Predictions of a model fitted to DFT for materials that may not exist (not first-principles results)

compound; symmetry; system; functional; remark; result
SiTeCl; C2/m; -; ML-r2SCAN+rVV10; -; energy separation between the two highest valence bands 0.66 eV
orthorhombic CaTeO4; Pca21, no. 29; absolute temperature 300 K; ML-DFT-r2SCAN; -; constant-volume heat capacity 2.4 MJ/(m³ K)
SrCaSeS; R3m; -; ML-DFT-HSE06; -; predicted smallest valence-to-conduction band separation at the same k-point 3.9 eV
junction between In0.5Ga0.5As0.9375P0.0625 and Al0.1875Ga0.8125As0.4375Sb0.5625 on InP(001); -; -; ML-HSE06+SOC; -; predicted band gap E_g of the first layer 0.7 eV
orthorhombic intermetallic Zr3Ti3Ni2Sn4; Pmm2, no. 25; -; ML-DFT-r2SCAN; -; volume-normalised absorption cross-section of a small spherical particle in water over 700–1350 nm 4.4 μm²/μm³
hexagonal scandium niobium boride ScNb2B6; P6/mmm, no. 191; -; ML-DFT-r2SCAN; probably metallic, and in good metals electrons carry most of the heat; κ_min 2.8 W m-1 K-1
orthorhombic Cr2B; -; -; ML-DFT-r2SCAN; -; vib. free energy (1000 K) -181 meV/atom
Sr2SnZn3Pt4; P-4m2; -; ML-DFT-r2SCAN; -; cell volume per atom 20 Å³ per atom
tetragonal La2NiGe4B2; I-4m2, no. 119; -; ML-DFT-r2SCAN; -; hyperbolic bandwidth 0.00 eV
orthorhombic SrIn2Se2S2; Cccm, no. 66; -; ML-r2SCAN+rVV10; -; average phonon wavenumber 154 cm-1
rhombohedral intermetallic Sc3Ni2Zn7; R-3m, no. 166; -; ML-DFT-r2SCAN; -; ρ × λ (best axis) 11 ×10⁻¹⁶ Ω m²
trigonal MgPdTeO6; P-31c, no. 163; -; ML-DFT-r2SCAN; -; widest phononic band gap 97 cm-1
tetragonal beryllium gallium carbide Be6Ga2C; P4/mmm, no. 123; -; ML-DFT-r2SCAN; -; cell volume per atom 9.7 Å³ per atom
TaZrCoP; F-43m; -; ML-DFT-r2SCAN; -; predicted band gap with SOC 0.0 eV
triclinic LaV2CrMo2S14; P-1, no. 2; absolute temperature 300 K; ML-r2SCAN+U; -; c-axis lattice thermal conductivity 1.1 W m-1 K-1
BaZnPbH; P1; -; ML-DFT-HSE06; -; predicted minimum direct band gap with spin-orbit coupling 0.7 eV